Calculated results with some random noise added

* alpha-alumina (R-3c), N on the O site paired with Cl on the O site: approximate HSE06 (remark: Cl_O–N_O(+4) may not be converged; the host may rearrange around Cl_O–N_O(+4)) (2+/4+) level relative to the valence band maximum 0.34 eV
* HfO2 (Pca21), C on O's site next to F on O's site: approximate HSE06 (2+/4+) level relative to the valence band maximum 2.39 eV